Estimates for ideal, clean interfaces

cubic LaMg₃(100) on cubic BaSe(100) / ML-predicted r2SCAN+rVV10 (remark: this method failed a lab check: work of separation) / interfacial work of separation: 0.65 J/m^2
hexagonal NiSb(10-10) on tetragonal Fe₂B(001) / ML-predicted r2SCAN+rVV10 / interfacial work of separation: 2.66 J/m^2
cubic LaSb(100) on orthorhombic Co₂Si(001) / ML-predicted r2SCAN+rVV10 / interfacial work of separation: 2.05 J/m^2
I4/mmm HfH2(101) on P4/nmm BiOF(001) / ML-predicted r2SCAN+rVV10 (remark: this method failed a lab check: work of separation) / interfacial work of separation: 0.92 J/m^2
Fm-3m CaF2(110) on R-3m Bi2Te3(0001) / ML-predicted r2SCAN+rVV10 / interfacial work of separation: 0.26 J/m^2
Li(110) on BeO(10−10) (wurtzite type) / ML-predicted r2SCAN+rVV10 (remark: this method failed a lab check: a work of adhesion's change between two substrates) / interfacial work of separation: 0.65 J/m^2
Pnnm Pd2B(110) on Im-3m W(110) / ML-predicted r2SCAN+rVV10 / interfacial work of separation: 3.75 J/m^2
cubic VRh₃(100) on tetragonal Pd₄Se(001) / ML-predicted r2SCAN+rVV10 / interfacial work of separation: 4.83 J/m^2
tetragonal TiSb₂(101) on hexagonal LaCu₂(10-11) / ML-predicted r2SCAN+rVV10 / interfacial work of separation: 2 J/m^2
Im-3m Nb(110) on Fddd BaAu2P4(111) / ML-predicted r2SCAN+rVV10 (remark: this method failed a lab check: work of separation) / interfacial work of separation: 2.5 J/m^2
cubic Co₂MnSn(111) on orthorhombic GeSe(001) / ML-predicted r2SCAN+rVV10 (remark: this method failed a lab check: work of separation) / interfacial work of separation: 2.38 J/m^2
cubic TlBr(100) on orthorhombic Cs₂S₃(010) / ML-predicted r2SCAN+rVV10 / interfacial work of separation: 0.47 J/m^2
P63/mmc Hf(0001) on P63mc PbI2(0001) / ML-predicted r2SCAN+rVV10 (remark: this method failed a lab check: work of separation) / interfacial work of separation: 0.87 J/m^2
cubic Cr₃Si(111) on hexagonal BaTiSi₃O₉(0001) / ML-predicted r2SCAN+rVV10 (remark: this method failed a lab check: work of separation) / interfacial work of separation: 1.93 J/m^2
P-6m2 WC(10-10) on C2/m NbSb2(20-1) / ML-predicted r2SCAN+rVV10 / interfacial work of separation: 2.01 J/m^2
I4/mmm MoSi2(001) on P42/mnm IrO2(100) / ML-predicted r2SCAN+rVV10 / interfacial work of separation: 3.77 J/m^2
cubic ScAs(100) on trigonal Pr₂O₂S(01-11) / ML-predicted r2SCAN+rVV10 (remark: this method failed a lab check: work of separation) / interfacial work of separation: 1.08 J/m^2
Fddd Ag2SO4(001) on P-3m1 MgBr2(0001) / ML-predicted r2SCAN+rVV10 / interfacial work of separation: 0.27 J/m^2
Fm-3m HfB12(100) on R-3m Sb(0001) / ML-predicted r2SCAN+rVV10 / interfacial work of separation: 0.92 J/m^2
orthorhombic Ga(100) on rhombohedral Al₄C₃(0001) / ML-predicted r2SCAN+rVV10 (remark: this method failed a lab check: work of separation) / interfacial work of separation: 0.84 J/m^2
NiAl(110) on Al₂O₃(01−12) (corundum structure) / ML-predicted r2SCAN+rVV10 (remark: this method failed a lab check: a work of adhesion's change between two substrates) / interfacial work of separation: 1.19 J/m^2
tetragonal CuAu(110) on cubic Pb(100) / ML-predicted r2SCAN+rVV10 / interfacial work of separation: 1.7 J/m^2
orthorhombic HfSi(110) on cubic TiRu(110) / ML-predicted r2SCAN+rVV10 / interfacial work of separation: 3.68 J/m^2
tetragonal FePt(001) on cubic NdPt₂(100) / ML-predicted r2SCAN+rVV10 / interfacial work of separation: 4.06 J/m^2